compound & symmetry & case & functional & remark & result \\
\hline
C32H28N4NiO8 & P-1, no. 2 & - & ML-r²SCAN+rVV10 and HSE06 & - & low-frequency dielectric constant 3.95 \\
amorphous Mo42Pb39Te19 oxide & - & - & ML-r²SCAN & a learned potential made the glass & static relative permittivity ε_r 20.0 \\
a-SiNH (atomic ratio Si:N:H = 28:25:47, mass density 2.247 g cm⁻³) & - & - & ML-r²SCAN+rVV10 & a learned potential made the glass & elastic modulus (E) 96 GPa \\
a-Si0.82Ta0.18O2.09 & - & - & an ML model of a learned potential & - & ρ 3.07 g cm⁻³ \\
P63/mmc MgMoN2(10-12) on Pmn21 Te2SO7(110) & - & - & ML-r²SCAN+rVV10 with HSE06 band edges & - & valence band offset of MgMoN2 with respect to Te2SO7 2.70 eV \\
HfAl3/diamond(110) interface & - & - & ML-r²SCAN & - & interface energy per unit area 3.55 J/m^2 \\
Ga2SiC2O8 & P4bm & - & ML-HSE & - & estimated electronic band gap 5.86 eV \\
In0.25Ga0.75As0.3125Sb0.6875/GaSb heterostructure, pseudomorphic on InAs(001) & - & - & ML-HSE06 with spin–orbit coupling & this method failed a lab check & valence band offset of In0.25Ga0.75As0.3125Sb0.6875 with respect to GaSb -0.11 eV \\
SnRh2 & Immm & - & ML-r²SCAN & - & shear modulus 76 GPa \\
interface between Rh(001) and In2O3(11−20) (corundum structure) & - & - & ML-r²SCAN+rVV10 & this method failed a lab check & interface separation energy 2.14 J/m^2 \\
NdRhO3(001) (Pnma)/Si(110) (Fd-3m) stack & - & - & ML-r²SCAN+rVV10 with HSE06 band edges & 4f levels left out & valence band offset of NdRhO3 with respect to Si -1.05 eV \\
InBO3 & R-3c, no. 167 & O_i defect, in the growth that favours it most & ML-r²SCAN with HSE06 band edges & further charges may be stable & formation energy with the Fermi level at midgap 3.81 eV \\